# Approximate values from a learned model for known or invented materials

With ML-RPBE, we obtain for the CrV2As4 (010) surface (C2/m) a carbon adsorption energy calculated with the RPBE functional of 2.89 eV.